CaLaAl4Sn4Pt4 (R-3m) by ML-r²SCAN → C$_{44}$ 35.7 GPa
Y$_{5}$Ge$_{3}$/ZnO(000-1) Schottky contact by ML-r2SCAN with HSE06 band edges (remark: this method failed a lab check) → hole barrier height 2.57 eV
LaTi9In3N16 (R3m) by ML-r²SCAN → incompressibility K 199 GPa
Sr2MnCr3S8 (Pmna) by ML-r²SCAN → product of bulk resistivity and mean free path (ρ$_{0λ}$) along the optimal axis 84 ×10⁻¹⁶ Ω m²